The following values are all machine-learning estimates of the named functional's results, rather than calculations or measurements. Some random noise has been added.

Question: For a single Nb interstitial at the buried interface of amorphous PrYO3-covered Ge(001) (remark: an idealized interface; a learned potential made the glass), what is the segregation energy (final minus initial energy as the dopant leaves the semiconductor interior for the best interface site) in surrogate r2SCAN? Answer: -2.3 eV.
What does surrogate r2SCAN give for the bulk-to-interface segregation energy of the HfMo2/Si(001) interface with N substituting for Si (remark: an idealized interface)? about -3.0 eV.
The dopant segregation energy (positive if the dopant prefers the semiconductor interior to every interface site) obtained with surrogate r2SCAN for the Ni3Sn4/Si(001) interface with one C atom in place of a host Si atom (remark: an idealized interface) is -1.0 eV.
Modelling an extra O atom between lattice sites placed at the W-on-Ge(001) interface (remark: an idealized interface) with surrogate r2SCAN, one finds that the dopant segregation energy (positive if the dopant prefers the semiconductor interior to every interface site) is -0.5 eV.
Q: What is the surrogate r2SCAN interface segregation energy (referenced to the dopant inside the semiconductor, negative if the best interface site attracts it) for one Mn atom in an interstitial position at the junction of amorphous Al2Si2O7 and Ge(001) (remark: an idealized interface; a learned potential made the glass)? A: -2.1 eV.
For the Zr interstitial where Ca (fcc) meets Si(110) (remark: an idealized interface), the best-site segregation energy (interface minus semiconductor interior) expected from surrogate r2SCAN is -0.58 eV.
